Machine-learning estimates for materials that may not exist:

LuSc15O24 (space group R-3)
functional: ML-r²SCAN
compression modulus: 184 GPa

interface between CoAl(110) and CaCO3(10−14) (calcite type)
functional: ML-r²SCAN+rVV10
remark: this method failed a lab check
work of separation: 0.62 J/m²